A fitted model's guesses (not first-principles results)

With ML-r²SCAN+U+rVV10, we obtain for MgFeCl4 in P4mm a hole mass (along c) of 19.6 m_e.